crystal; theory; electron barrier [eV]
Bi(0001) bonded to La2SiO5(−101); ML-r2SCAN+rVV10 with HSE06 band edges; 3.3
Pt(001) bonded to PbWO4(001); ML-r2SCAN+rVV10 with HSE06 band edges; 2.2
Pb(001) bonded to Ta2O5(100); ML-r2SCAN+rVV10 with HSE06 band edges; 0.4
Cr(110) bonded to MgSiN2(010); ML-r2SCAN+rVV10 with HSE06 band edges; 2.5
Ta(110) bonded to Si-terminated La2SiO5(010); ML-r2SCAN+rVV10 with HSE06 band edges; 1.7
Cu3Au(111) bonded to GaPO4(01−12); ML-r2SCAN+rVV10 with HSE06 band edges; 2.6
Cu(111) on KBr(110) (rock salt structure); ML-r2SCAN+rVV10 with HSE06 band edges; 2.3
Ag(111) bonded to Si-terminated La2SiO5(010); ML-r2SCAN+rVV10 with HSE06 band edges; 2.4
Al(001) bonded to Li3PO4(010); ML-r2SCAN+rVV10 with HSE06 band edges; 3.7
CuAu(101) bonded to Li2SiO3(100); ML-r2SCAN+rVV10 with HSE06 band edges; 3.9
Re(0001) bonded to LaInO3(100); ML-r2SCAN+rVV10 with HSE06 band edges; 1.2
Zr(0001) bonded to YVO4(100); ML-r2SCAN+rVV10 with HSE06 band edges; 0.3
Ga(010) bonded to InTaO4(010); ML-r2SCAN+rVV10 with HSE06 band edges; 1.5
Pt(111) bonded to Sr2TiO4(001); ML-r2SCAN+rVV10 with HSE06 band edges; 1.4
CoAl(110) bonded to baddeleyite-structured ZrO2(001); ML-r2SCAN+rVV10 with HSE06 band edges; 1.3
Fe(110) bonded to corundum-structured In2O3(11−20); ML-r2SCAN+rVV10 with HSE06 band edges; -0.7